Estimates for ideal, clean interfaces

compound  method  remark  W_sep [J/m^2]
Y (0001)/YVO4 (100) (zircon structure) interface  ML-r2SCAN+rVV10  this method failed a lab check: a work of adhesion's change between two substrates  2.29